Estimates from a network trained on simulations for materials that may not exist (not first-principles results).

Formula	Space group	Functional	Result
Mn3Se2Te2	P-1	ML-r2SCAN	C11 76 GPa
Cs2CdF4	P-1	ML-r²SCAN+rVV10 shifted to the HSE06 gap	lowest photon energy with direct absorption coefficient α_dir ≥ 10 μm⁻¹ 7.5 eV